Estimated by a model fitted to DFT

We ran ML-HSE06 on Te on O's site next to interstitial Li in monoclinic HfO2 (space group P21/c) (remark: shallow levels aren't counted) and found that its (1+/1-) CTL above the VBM is 5.17 eV.
We ran ML-estimated HSE06 on Cl on C's site next to Te on C's site in 4H-SiC (space group P63mc) (remark: shallow levels aren't counted) and found that its (2+/1+) CTL above the VBM is 2.02 eV.
When the (Li<sub>Al</sub>–Ga<sub>Al</sub>) defect complex in α-aluminum oxide is calculated with ML-HSE06 (remark: shallow levels aren't counted), the (2+/1+) CTL above the VBM is 0.16 eV.